Surrogate-model predictions

ML-predicted r²SCAN+rVV10 run on cubic NdB6(111)/rhombohedral Ti5Al2C3(0001) interface finished: work of separation = 3.68 J/m²
ML-predicted r²SCAN+rVV10 run on Au(001) on Nb2O5(110) (B-type pentoxide structure) (remark: this method failed a lab check: a work of adhesion's change between two substrates) finished: work of separation = 0.69 J/m²
ML-predicted r²SCAN+rVV10 run on cubic YH2(111)/TiSi2(010) (Fddd) interface finished: work of separation = 1.8 J/m²
ML-predicted r²SCAN+rVV10 run on rhombohedral Ti2O3(01-12)/trigonal SiTe2(01-11) interface finished: work of separation = 0.99 J/m²
ML-predicted r²SCAN+rVV10 run on tetragonal La2BiO2(101)/tetragonal SnO2(100) interface (remark: this method failed a lab check: work of separation) finished: work of separation = 1.51 J/m²
ML-predicted r²SCAN+rVV10 run on P-3m1 Ta2C(01-11) on I4/mmm ZrH2(101) finished: work of separation = 3.03 J/m²
ML-predicted r²SCAN+rVV10 run on I4/mmm HfH2(101) on Cmc21 Zn2PN3(100) (remark: this method failed a lab check: work of separation) finished: work of separation = 1.6 J/m²
ML-predicted r²SCAN+rVV10 run on hexagonal Ti(0001)/orthorhombic CuSe2(101) interface finished: work of separation = 4.56 J/m²
ML-predicted r²SCAN+rVV10 run on hexagonal Pd2Ge(10-10)/tetragonal Nb4N5(100) interface finished: work of separation = 2.28 J/m²
ML-predicted r²SCAN+rVV10 run on K(110) in contact with Re-terminated ReB2(0001) (rhenium diboride type) (remark: this method has passed no lab check, and failed one on pairs that react) finished: work of separation = 1.1 J/m²
ML-predicted r²SCAN+rVV10 run on cubic Rh(100)/hexagonal BN(0001) interface (remark: this method failed a lab check: work of separation) finished: work of separation = 0.78 J/m²
ML-predicted r²SCAN+rVV10 run on P4/mmm BaNb7O9(001) on Pna21 BiInO3(110) (remark: this method failed a lab check: work of separation) finished: work of separation = 1.08 J/m²
ML-predicted r²SCAN+rVV10 run on tetragonal TaRu(101)/orthorhombic RuB2(100) interface finished: work of separation = 5.06 J/m²
ML-predicted r²SCAN+rVV10 run on P63/mmc V2GaC(0001) on Pm-3m TiRu(100) finished: work of separation = 5.12 J/m²
ML-predicted r²SCAN+rVV10 run on Ni(111) in contact with In2O3(0001) (corundum structure) (remark: this method failed a lab check: a work of adhesion's change between two substrates) finished: work of separation = 1.58 J/m²
ML-predicted r²SCAN+rVV10 run on hexagonal Ti(10-10)/orthorhombic Cr3C(010) interface finished: work of separation = 5.8 J/m²
ML-predicted r²SCAN+rVV10 run on orthorhombic Ti2Se(110)/cubic Ac(111) interface finished: work of separation = 2.15 J/m²
ML-predicted r²SCAN+rVV10 run on tetragonal TaO2(110)/tetragonal PbTiO3(100) interface (remark: this method failed a lab check: work of separation) finished: work of separation = 1.8 J/m²
ML-predicted r²SCAN+rVV10 run on Im-3m Li(100) on R-3m B(01-12) (remark: this method failed a lab check: work of separation) finished: work of separation = 3.45 J/m²
ML-predicted r²SCAN+rVV10 run on cubic PbTe(110)/tetragonal Ca4As2O(001) interface finished: work of separation = 0.58 J/m²
ML-predicted r²SCAN+rVV10 run on hexagonal NbGe2(10-10)/monoclinic Ni3Sn4(20-1) interface finished: work of separation = 2.4 J/m²
ML-predicted r²SCAN+rVV10 run on cubic YIr2(100)/rhombohedral La4Ti3O12(10-14) interface (remark: this method failed a lab check: work of separation) finished: work of separation = 1.75 J/m²
ML-predicted r²SCAN+rVV10 run on tetragonal MoO2(100)/orthorhombic CoB(110) interface finished: work of separation = 1.95 J/m²
ML-predicted r²SCAN+rVV10 run on tetragonal NbPd3(001)/TiSi2(111) (Fddd) interface finished: work of separation = 3.77 J/m²
ML-predicted r²SCAN+rVV10 run on I4/mcm Ta5Ge3(110) on Pm-3m TbZn(100) finished: work of separation = 3.55 J/m²
ML-predicted r²SCAN+rVV10 run on cubic Ag(100)/tetragonal HgCdTe2(001) [zincblende (100)] interface (remark: this method failed a lab check: work of separation) finished: work of separation = 0.83 J/m²
ML-predicted r²SCAN+rVV10 run on orthorhombic Ta3N5(001)/cubic Ge(111) interface finished: work of separation = 1.38 J/m²
ML-predicted r²SCAN+rVV10 run on tetragonal Nb5Se4(110)/trigonal TiS2(0001) interface (remark: this method failed a lab check: work of separation) finished: work of separation = 0.77 J/m²
ML-predicted r²SCAN+rVV10 run on hexagonal FeSn(0001)/cubic AgI(111)B interface (remark: this method failed a lab check: work of separation) finished: work of separation = 1.17 J/m²
ML-predicted r²SCAN+rVV10 run on tetragonal WB(001)/cubic CoSi(100) interface finished: work of separation = 3.92 J/m²
ML-predicted r²SCAN+rVV10 run on hexagonal SrAg5(0001)/TaN(10-10) (P-6m2) interface finished: work of separation = 1.76 J/m²
ML-predicted r²SCAN+rVV10 run on P-421c Pd4S(100) on P3121 AlPO4(10-10) (remark: this method failed a lab check: work of separation) finished: work of separation = 0.98 J/m²